Surrogate-model predictions

ML-predicted r²SCAN+rVV10 gives CuAu (101) deposited on CaMoO4 (001) (scheelite structure) (remark: this method failed a lab check: a work of adhesion's change between two substrates) a work of separation (WoS) of 0.5 J m-2.